Wherever a method is named below, the value is a machine-learned estimate of what it would give, not a calculation or measurement. Some random noise has been added.

In estimated r2SCAN, the segregation energy (negative when the best interface site is more stable than a site inside the semiconductor) associated with Sb at a site normally held by Si at the CuGa2 (relaxed from COD 1524302)/Si(111) interface (remark: an idealized interface) is -0.92 eV.
Property: pair stabilization energy (energy saved by combining two neutral defects into a neutral complex); system: the W_Ge substitutional defect and Pt at an interstitial site side by side in Ge (Fd-3m); estimated HSE06 value: 1.4 eV.
The interfacial work of separation (both surfaces relaxed, impurity retained by the one that binds it more strongly) that estimated r2SCAN+rVV10 assigns to Ru(0001) on TiO2(110) (rutile structure) with 9.1 atoms of S per square nanometre trapped beneath the film (remark: this method failed a lab check: a work of adhesion's change between two substrates) is 0.5 J/m².
For a system consisting of the nearest-neighbour configuration of the Au_Ge substitutional defect and an extra Au atom between lattice sites in germanium, the estimated HSE06 binding energy (cost of moving the two defects far apart, all species neutral) is 0.9 eV.
The value we adopt for the estimated HSE06 pair binding strength (energy by which the neutral pair lies below its separate neutral constituents) of substitutional Ga on the Si site directly beside substitutional vanadium in Si (Fd-3m) is about 1.2 eV.
The estimated r2SCAN functional places the interfacial segregation energy (energy at the preferred interface site, taking the semiconductor interior as zero) for an interface between WGe2 (MoSi2 type) and Ge(111) containing a substitutional Sn atom (remark: an idealized interface) at -0.1 eV.
For NiGe(011) (MnP structure) covered first with 10.5 S atoms per square nanometre and then with RuAl(110) (remark: this method has passed no lab check, and failed one on pairs that react), the estimated r2SCAN+rVV10 interfacial work of separation (both surfaces relaxed, impurity retained by the one that binds it more strongly) is about 0.79 J/m2.
The short answer is that the estimated HSE06 interstitial-to-cluster binding energy for the complex formed when Al at an interstitial site joins the MgV complex in Si (Fd-3m) (remark: all defects neutral) is 4.0 eV.
Result for SrTiO3 (I4/mcm) containing the W interstitial and the W-on-Sr substitution as nearest neighbours, estimated HSE06 level, defect-pair binding energy (all species neutral, positive for attraction): about 4.77 eV.
Method: estimated HSE06; property: total binding energy; structure: the dopant-decorated vacancy Mg3AlV in germanium (remark: all defects neutral); value: 3.6 eV.
Result for one Sc atom in an interstitial position where Ir2Si meets Si(110) (remark: an idealized interface), estimated r2SCAN level, best-site segregation energy (interface minus semiconductor interior): -2.63 eV.
Applied to a film of NiAl(110) on B-ended YB2(0001) (aluminium diboride structure) with O at an areal density of 3.2 nm^-2 at the interface (remark: not checked against measurements), estimated r2SCAN gives the relaxed work of adhesion as 2.9 J/m2.
Property: defect-defect binding energy; system: a single Cl atom replacing P and the Cl_P substitutional defect side by side in zinc-blende InP (remark: all defects neutral); estimated HSE06 value: about 0.29 eV.
In the case of Mg(0001) deposited over Cl at 9.1 atoms per nm² on Ti-ended 211 MAX-type Ti2AlN(0001) (remark: this method has passed no lab check, and failed one on pairs that react), the work of separation from estimated r2SCAN+rVV10 is about 0.49 J/m2.
The estimated r2SCAN bulk-to-interface transfer energy (dopant energy at the best interface site minus that in the semiconductor) for interstitial Al at the plane of contact between Cr and Si(001) (remark: an idealized interface) is about -3.5 eV.
[estimated r2SCAN] The dopant segregation energy (positive if the dopant prefers the semiconductor interior to every interface site) for the Hf/Si(110) heterointerface hosting a substitutional Se atom (remark: an idealized interface) is -3.15 eV.
In the case of a complex of the Cr_Ga substitutional defect and the V_Ga defect at nearest-neighbour separation in GaAs (F-43m), the pair stabilization energy (energy saved by combining two neutral defects into a neutral complex) from estimated HSE06 is 0.8 eV.
The pairing energy (isolated neutral defects minus neutral pair, positive if bound) for the Sc-on-Te substitution directly beside the Sc adatom in monolayer MoTe2, according to estimated HSE06, is about 0.14 eV.
